Approximate values: calculated results with some random noise added.

Modelling interstitial titanium (Ti_i) diffusion in rhombohedral YOF (R-3m, no. 166, 4+ charge state) (remark: r2SCAN's barrier changed by +0.55 eV from the smaller supercell to the larger, so it may not be converged in the cell's size; In r2SCAN a form with the displaced host atom further from the guest, or the host further rearranged, lies up to 0.8 eV below the lowest compact form; In r2SCAN the search met a form with two or more host atoms on other elements' sites, 3.5 eV under the path's top; The r2SCAN search in 96 sites also met a path whose top is at only about 2.0 eV) with approximate r2SCAN meta-GGA, one finds that the upper bound for the barrier height of long-range 3-D migration is 5.2 eV.
The value we adopt for the approximate r2SCAN+rVV10 with HSE06 band edges valence band offset Ev(film) − Ev(substrate) of HfSe3(001) covered by ThOS(001) is -0.85 eV.
For the boron-boron pair (BAl–BAl) in wurtzite AlN, the lowest obtained energy ΔE_min at 4.37 Å defect spacing and charge 0, measured from the closest-pair configuration expected from approximate r2SCAN meta-GGA is -0.2 eV.
For a system consisting of Br migration by the interstitial mechanism in InGaAs2 (P-4m2, ordered zinc-blende, charge -1), the approximate r2SCAN meta-GGA migration barrier in the (0 0 1) plane is 0.60 eV.
Checked the approximate HSE06 hybrid DFT pairing energy for (C_N–In_Ga)^3+ from C_N^3+ + In_Ga^0 (positive means attraction) for the indium-carbon pair (InGa–CN) in wurtzite GaN (P63mc, no. 186) (remark: the host may rearrange around C_N(+3)) and got 1.0 eV.
The approximate HSE06 hybrid DFT prediction for the pairing energy for (V_O–H_i)^3+ from V_O^2+ + H_i^1+ (positive means attraction) of the hydrogen-vacancy pair (H_i–V_O) in antiferrodistortive SrTiO3 (remark: sensitive to the host's soft mode; the perfect host can distort, which the reference lacks) is 0.04 eV.
For Sb replacing N at the interface between Al0.25Ga0.75N and the GaN(0001) substrate (2.85×10¹⁴ atoms/cm²), the energy of segregation to the interface from within Al0.25Ga0.75N at the approximate HSE06 hybrid DFT level of theory is -0.49 eV.
Density functional theory with approximate r2SCAN+rVV10 with HSE06 band edges puts the conduction band offset Ec(top layer) − Ec(bottom layer) for an YOBr/BN van der Waals heterostructure at -0.2 eV.
At the approximate r2SCAN meta-GGA level, the (1+/0) thermodynamic transition level above the valence band edge for the copper-lutetium pair (Cu_i–Lu_Hf) in monoclinic HfO2 is 2.27 eV.
